At the ML-r²SCAN level, Pd2Ni in C2/m shows a shear modulus of 59 GPa.
According to ML-r²SCAN, a-SiO2/SnO_x/a-HfO2 (3.6×10¹⁴ Sn atoms/cm² in the interlayer) (remark: a learned potential made the glass; this method failed a lab check; the HfO2 is largely crystalline) has a threshold shift of -0.016 V.
According to ML-HSE, a neutral O vacancy in Tl2ZrSi3O9 in P63/m (O-rich) has a defect formation energy of 5.61 eV.
At the ML-r²SCAN level, N4TaTiV4 in P4/mmm, No. 123 shows a mean linear thermal expansion at 300 K of 6.4 ppm/K.